Estimates from a network trained on simulations.

We ran ML-r2SCAN on orthorhombic ZnBa₇At₃H₁₃ (Cmcm) and found that its hole mass is 1.13 m_e.
We ran an ML model of a learned potential on Al-Sc-Ge-O glass (cation ratio Al:Sc:Ge = 79:17:4) and found that its density is 3.16 g/cm³.